| formula | symmetry | theory | maximum on-site magnetic moment [μ_B] |
|---|---|---|---|
| VZr₁₅O₃₂ | P1 | ML-r²SCAN | 0.77 |
| PtNi12RuZn2 | P4/mmm | ML-r²SCAN | 1.19 |
| MoSc₂₃Sr₈Se₃₂ | I4̄m2 | ML-r²SCAN | 2.09 |
| Re₃Ti₅Sr₆Pb₂O₂₄ | Cmm2 | ML-r2SCAN+U | 0.93 |
| FeKF₆ | P4₂nm | ML-r2SCAN+U | 2.54 |
| Ru₈MnSi₇ | Pm3̄m | ML-r²SCAN | 3.68 |
| Rb3Co2PaO6 | I-42m | ML-r2SCAN+U+rVV10 | 2.45 |
| Co₈Y₃LaSb₁₂ | Cmcm | ML-r2SCAN+rVV10 | 0.95 |
| Ni2VRe2SbO14 | P-31c | ML-r2SCAN+U+rVV10 | 1.69 |
| RuThH₂ | P6̄m2 | ML-r²SCAN | 0.167 |
| AgCuZnGeSe4 | P1 | ML-r2SCAN+rVV10 | 0.315 |
| Pd₂Fe₂Ni | I4/mmm | ML-r²SCAN | 3.22 |